Estimates from a network trained on simulations for known or invented materials (not calculations).

Compound  Space group  Functional  Result
CrGaO₄  C2/m  ML-r2SCAN and HSE06  high-frequency dielectric constant ε∞ 4.57
AlAgO₂  R3̄m  ML-r2SCANh  high-frequency dielectric constant ε∞ 5.01
CuAuSeS3  P21/m  ML-HSE  high-frequency dielectric constant ε∞ 10.1
La9Gd4In3O24  C2  ML-r²SCAN  ε∞ (r2SCAN) 4.13
CaTiN2  P4/nmm  ML-r²SCAN  high-frequency dielectric constant ε∞ 7.32
CrK₂F₄  P2₁/c  ML-r2SCAN+U and HSE06  high-frequency dielectric constant ε∞ 2.07
UMnBa₂O₆  Fm3̄m  ML-HSE  high-frequency dielectric constant ε∞ 4.38
C₅H₅N₃O  P2₁/c  ML-HSE  high-frequency dielectric constant ε∞ 2.94
SrCaVO4F  Pbca  ML-HSE  high-frequency dielectric constant ε∞ 2.98
Ca2TiO4  Fddd  ML-r²SCAN  high-frequency dielectric constant ε∞ 3.36
Rb2NaAlO3  I4/mmm  ML-HSE  high-frequency dielectric constant ε∞ 2.68
AlMnO₅P  P1̄  ML-HSE  high-frequency dielectric constant ε∞ 2.81
Ag₂Cs₂PoSe  P1̄  ML-r²SCAN  ε∞ (r2SCAN) 5.69
Mg₂In₃Sb₃O₁₄  P1̄  ML-HSE  high-frequency dielectric constant ε∞ 3.79
Al₆La₄SrO₁₆  Pm  ML-r²SCAN  ε∞ (r2SCAN) 4.12
ScGdRb₂O₄  P3̄1m  ML-HSE  high-frequency dielectric constant ε∞ 3.52
Mg₂Si₂Sn₉S₁₆  Pm  ML-r²SCAN  ε∞ (r2SCAN) 8.3
HfSrSi₃O₉  P6̄c2  ML-HSE  high-frequency dielectric constant ε∞ 2.67
ZrTe₂O₆  P2₁  ML-r²SCAN  ε∞ (r2SCAN) 3.89
Y₃Rb₃Se₄S₂  Cmcm  ML-r²SCAN  high-frequency dielectric constant ε∞ 4.79
CsCu3TeSe  P31c  ML-r²SCAN  ε∞ (r2SCAN) 6.27
LiB2Mo2H11  P21/c  ML-HSE  high-frequency dielectric constant ε∞ 4.11
LaBaSbO  P4/nmm  ML-r2SCAN and HSE06  high-frequency dielectric constant ε∞ 8.1
LiBiP2S6  Cm  ML-r²SCAN  ε∞ (r2SCAN) 6.34